Output of a DFT surrogate for possibly hypothetical materials (not first-principles results):

ML-r²SCAN run on Hf5Si3/Si(001), with interfacial P finished: interface energy per unit area = 0.8 J/m^2
ML-r²SCAN run on YIn3/BP(001) finished: interface energy per unit area = 0.7 J/m^2
ML-r²SCAN run on TiRu on BAs(110) finished: interface energy per unit area = 1.3 J/m^2
ML-r²SCAN run on ZrIr2/Ge(001) finished: interface energy per unit area = 0.7 J/m^2
ML-r²SCAN run on CuGa2 on CdZnTe2(001) finished: interface energy per unit area = 0.6 J/m^2
ML-r²SCAN run on Pt2Si/4H-SiC(000-1) finished: interface energy per unit area = 1.3 J/m^2
ML-r²SCAN run on Hf on N-terminated diamond(110) finished: interface energy per unit area = 3.1 J/m^2
ML-r²SCAN run on ScAg4/AlSb(110) finished: interface energy per unit area = 0.4 J/m^2
ML-r²SCAN run on LaSn3/Ge(001) finished: interface energy per unit area = 0.3 J/m^2
ML-r²SCAN run on Nb3Pb on AlGaN2(000-1) finished: interface energy per unit area = 0.5 J/m^2
ML-r²SCAN run on InBi/c-BN(110) finished: interface energy per unit area = 3.4 J/m^2
ML-r²SCAN run on TaV2/AlGaN2(10-10) finished: interface energy per unit area = 0.6 J/m^2
ML-r²SCAN run on MoAl5/N-terminated diamond(001) finished: interface energy per unit area = 2.1 J/m^2
ML-r²SCAN run on RhSn/GaSb(001) finished: interface energy per unit area = 0.6 J/m^2
ML-r²SCAN run on CuSe2/AlGaSb2(110) finished: interface energy per unit area = -0.2 J/m^2
ML-r²SCAN run on TaPd3/GaN(0001) finished: interface energy per unit area = 1.6 J/m^2